Properties predicted by machine learning for possibly hypothetical materials:

Compound	Space group	System	Method	net magnetic moment of the vacancy supercell relative to the pristine supercell [μ_B]
Li13Zn11C12	P1	neutral V_C center	ML-r2SCAN	0.000
Y2Ge2PtW	P21/m	neutral V_W center	ML-r2SCAN	-0.002